ML estimates for known or invented materials (not first-principles results):

| Crystal | Method | Remark | Conduction band offset ΔEc (positive if lower in the first layer) [eV] |
|---|---|---|---|
| In0.125Ga0.875As0.125Sb0.875–InP0.375As0.625 heterointerface (substrate: InP(001)) | ML-HSE06+SOC | this method failed a lab check | -0.67 |
| In0.6875Al0.3125As0.4375P0.5625–InP heterointerface (substrate: InP(001)) | ML-HSE06+SOC | this method failed a lab check | -0.21 |
| Zn0.8125Cd0.1875S0.25Se0.75–In0.5625Al0.25Ga0.1875P heterointerface (substrate: Si0.5Ge0.5(001)) | ML-HSE06+SOC | this method failed a lab check | 0.32 |
| GaAs0.75P0.25/In0.5Ga0.5P on Ge(110) | ML-HSE06+SOC | this method failed a lab check | 0.08 |
| Ga0.25In0.75As–Al0.3125Ga0.6875As0.75Sb0.25 heterointerface (substrate: InP(001)) | ML-HSE06+SOC | this method failed a lab check | 0.69 |
| Si0.3125Ge0.6875/ZnS0.6875Se0.3125 on InP(001) | ML-HSE06+SOC | this method failed a lab check | 0.29 |
| In0.875Al0.0625Ga0.0625P–InP0.875As0.125 heterointerface (substrate: GaAs(110)) | ML-HSE06+SOC | this method failed a lab check | -0.15 |
| GaSb/In0.25Al0.75Sb on GaAs(001) | ML-HSE06+SOC | this method failed a lab check | -0.27 |
| In0.875Ga0.125As0.75Sb0.25–In0.4375Al0.5625As0.5625Sb0.4375 heterointerface (substrate: InP(001)) | ML-HSE06+SOC | this method failed a lab check | 0.89 |
| Ga0.1875Al0.8125Sb–Ga0.875In0.125Sb heterointerface (substrate: InAs(001)) | ML-HSE06+SOC | this method failed a lab check | -0.47 |
| GaSb–Cd0.5Hg0.5Se heterointerface (substrate: GaSb(001)) | ML-HSE06+SOC | this method failed a lab check | -1.03 |
| In0.3125Ga0.6875Sb/Al0.625Ga0.375Sb on In0.125Al0.875Sb(001) | ML-HSE06+SOC | this method failed a lab check | 0.63 |